* Cr3VNb8O24 (space group Cm): ML-r2SCAN+U and HSE06 electronic permittivity 5.38
* Zn3Te2S (space group Amm2): ML-HSE06 electronic permittivity 6.74
* LaO2 (space group C2/c): ML-r2SCAN electronic permittivity 4.13
* V3Sr5O13 (space group P-3): ML-r2SCAN+U and PBEsol+U electronic permittivity 3.55
* tellurium(II) iodide (space group P1): ML-r2SCAN electronic permittivity by r2SCAN 9.7
* Zn3TeS2 (space group Fdd2): ML-r2SCAN electronic permittivity by r2SCAN 6.36
* Al4Zn5Ga6Te5Se15 (space group P1): ML-r2SCAN electronic permittivity 6.84
* ZnHg2S3 (space group P3m1): ML-r2SCAN electronic permittivity 8.5